Approximate values from a learned model

Calculations on Ni2Mn3O8 in Pmn21 with ML-r2SCAN+U and HSE06 yield a maximum effective transverse piezoelectric coefficient e31,f of 0.243 C/m².
Calculations on hexagonal Pd4Pb3C2O18 in P6_3/m with ML-DFT (r2SCAN) yield a cohesive energy of 4.20 eV per atom.